At the ML-DFT (r2SCAN) level, monoclinic F3Ga2Bi2 (#12) shows a Debye characteristic temperature of 158 K. At the ML-r2SCAN+rVV10 level, Li(110) on HfSiO4(100) (zircon structure) (remark: this method failed a lab check) shows a work of adhesion (lesser of the work of separation and twice the metal surface energy) of 1.03 J/m^2. At the ML-DFT (r2SCAN) level, tetragonal Y2AuAl7 (#99) shows a C66 of 49.8 GPa. At the ML-r2SCAN+rVV10 level, tetragonal Cd2SnGeP4 (#82) shows a Debye characteristic temperature of 314 K.